Mo5Nb2O12 (P3); ML-r²SCAN+U; net magnetic moment 0.001 μB/atom
Sn2H3FrS3 (P21/c); ML-r²SCAN+rVV10; isochoric specific heat at 298 K 0.310 J/(g K)
Rb3V(AsO4)2 (P-3m1); ML-r²SCAN+U; distance to the next valence band of its spin 0.076 eV
Sr2InSiNi2 (C2/m); ML-r²SCAN; sunlight absorbed by an opaque piece 45.1 %
YTa4As2 (P42/mnm); ML-r²SCAN; rms Fermi velocity 3.54 ×10⁵ m/s
LaCa6 (P-1); ML-r²SCAN; elastic constant (C66) 13.0 GPa
LiZnBr3 (P-1); ML-r²SCAN+rVV10 shifted to the HSE06 gap; birefringence at long wavelengths 0.033
CrPd5Pt2 (Pbam); ML-r²SCAN; permittivity at 633 nm (ε2) 20.2